Output of a DFT surrogate for possibly hypothetical materials

## Ag(100)/WSe₂ monolayer junction
ML-r2SCAN+rVV10 results
work of adhesion W_adh for rigid separation: 0.7 J/m²